Approximate values from a learned model (not first-principles results):

[ML-HSE06] At2ICl (space group P1, No. 1): ε∞ = 6.20
[ML-r2SCAN] Cs4TiO4 (space group P2_1/c, No. 14): r2SCAN high-frequency relative permittivity = 3.11